Estimates, from a fitted model

For each compound: ML-estimated formation enthalpy [eV per atom]; ML-estimated volume per atom [Å³]; ML-estimated bulk modulus [GPa]
Bi3 Pt11 (Amm2), -0.10, 16.94, 200
C6Cl7EuH, -0.65, 20.5, 14
Ag1 O2, 0.08, 12.13, 79
F9 Fe1 Sc2, -3.67, 14.94, 64
As3 Nb2, -0.62, 18.03, 140
Pt2 Sn1 V1, -0.47, 16.24, 180
AlSn2, -0.05, 23.8, 56
F5 Fe2, -2.50, 12.72, 47
GePd2, -0.55, 14.68, 160
LaAl0.16Ni4.84, -0.27, 14.40, 140
RbBH2PbO5, -1.60, 12.70, 45
I5Ta, -0.47, 38.6, 11
BaCe0.9Nd0.1O2.975, -3.51, 17.01, 110
TiSO4, -2.23, 12.68, 34
CrHg2O4, -1.29, 15.74, 55
Br1 N1 O1, 0.08, 21.5, 9
Br13 Li2 Rb2 Sc3, -1.96, 30.5, 15
H3 Mo1 Na1 O5, -1.59, 11.93, 27
Ag1 Sr3, -0.14, 42.9, 17
Fe4 Nb3 Pr2 Si10, -0.57, 15.45, 150
PtI2 (platinum diiodide), -0.16, 32.3, 22
La1 O6 Sr3 Tb1, -3.40, 16.73, 100
Mn4Co6Ge5, -0.24, 12.50, 150
C2 Ho1 Na1 O6, -2.37, 11.59, 74